ML-r²SCAN gives Ge4PaMg4 (P4/nbm) an estimated band gap of 0.00 eV.
ML-r²SCAN predicts that a-AsSbTeS (atomic ratio As:Sb:Te:S = 6:37:43:14) (remark: a learned potential made the glass) has a static dielectric constant of 40.4.
ML-HSE gives tetragonal strontium molybdate(VI) (I4$_{1}$md, tetragonal) an energy of formation of -2.42 eV per atom.
ML-r2SCAN+U gives the (01-12) surface of GaF3 (R-3c) an ionization potential of 10.19 eV.
ML-r2SCAN with HSE06 band edges gives AuGa on top of β-Ga$_{2}$O$_{3}$(-201) (remark: this method failed a lab check) an electron barrier of 0.42 eV.
ML-r²SCAN predicts that Ba3In on amorphous ZrO2 (remark: a learned potential made the glass; this method failed a lab check) has an effective work function of 3.52 eV.
ML-r2SCAN+rVV10 predicts that ML SnSe$_{2}$ supported on RuAl(110) has a unrelaxed work of separation of 4.93 J/m².
ML-r2SCAN+rVV10 predicts that monoclinic Nb$_{2}$PtS$_{7}$ (C2/m, monoclinic) has a bulk modulus of 44.1 GPa.
ML-r2SCAN+rVV10 gives a-Ge–Sn–Zn–O (16.9 at.% Ge, 14.1 at.% Sn, 3.4 at.% Zn and 65.5 at.% O) (remark: a learned potential made the glass) a density of 5.31 g/cm³.
ML-r2SCAN+U gives the (11-1) surface of Pu2P12W5O48 (C2/c) (from the bulk band edges) an ionization potential of 8.05 eV.
ML-DD-RSH-CAM gives Br on S's site in PdS (P42/m) (remark: further charges may be stable) a transition level above valence band (+1/0) of 0.75 eV.
ML-r2SCAN+rVV10 gives amorphous Sb22As13Te54Se11 (remark: a learned potential made the glass) a density of 5.63 g/cm³.
ML-HSE06 with spin–orbit coupling predicts that a Ge/Si$_{0.40625}$Ge$_{0.53125}$Sn$_{0.0625}$ heterostructure on Si(001) (remark: this method failed a lab check) has an electron barrier from the first layer into the second of -0.22 eV.
ML-r²SCAN predicts that crystalline WLaC2 on amorphous HfO2 (remark: a learned potential made the glass; this method failed a lab check) has an effective work function of 3.65 eV.
ML-r²SCAN predicts that a stack with a mixed oxide of scandium (75%) and cerium (25%) between amorphous SiO$_{2}$ and amorphous HfO$_{2}$ (remark: a learned potential made the glass; this method failed a lab check; the HfO2 is largely crystalline) has a threshold shift of -0.304 V.
ML-r2SCAN+rVV10 predicts that a-Si–Sr–Zr–Ti–O (20.1 at.% Si, 9.9 at.% Sr, 4.4 at.% Zr, 2.2 at.% Ti and 63.4 at.% O) (remark: a learned potential made the glass) has a Young's modulus of 69 GPa.